Learned estimates of DFT results for real and hypothetical materials (not simulated directly):

When Pnma NiGe(101) on Fm-3m NiO(100) is calculated with ML-r²SCAN+rVV10 with HSE06 band edges (remark: this method failed a lab check), the n-type Schottky barrier height is 2.54 eV.
We ran ML-r²SCAN+rVV10 with HSE06 band edges on a NdZn (100) (Pm-3m) contact to La2Zr2O7 (110) (Fd-3m) (remark: this method failed a lab check; 4f levels left out) and found that its n-type Schottky barrier height is 1.12 eV.
We ran ML-r²SCAN+rVV10 with HSE06 band edges on a Ni2Si (101) (Pnma) contact to CuAlTe2 (110) (I-42d) (remark: this method failed a lab check) and found that its n-type Schottky barrier height is 1.34 eV.
We ran ML-r²SCAN+rVV10 with HSE06 band edges on a Ni3Se2 (01-12) (R32) contact to HgS (110) (F-43m) (remark: this method failed a lab check) and found that its n-type Schottky barrier height is -0.51 eV.
When a V2C (010) (Pbcn) contact to KInTe2 (100) (I4/mcm) is calculated with ML-r²SCAN+rVV10 with HSE06 band edges (remark: this method failed a lab check), the n-type Schottky barrier height is 0.15 eV.
We ran ML-r²SCAN+rVV10 with HSE06 band edges on Im-3m Ta(111) on F-43m BeS(110) (remark: this method failed a lab check) and found that its n-type Schottky barrier height is 1.31 eV.
We ran ML-r²SCAN+rVV10 with HSE06 band edges on an AuSn (10-11) (P63/mmc) contact to Li3Sb (110) (Fm-3m), lattice match 3 (remark: this method failed a lab check) and found that its n-type Schottky barrier height is 0.73 eV.
When a ZrRu (110) (Pm-3m) contact to BaTiO3 (100) (Amm2) is calculated with ML-r²SCAN+rVV10 with HSE06 band edges (remark: this method failed a lab check), the n-type Schottky barrier height is 0.25 eV.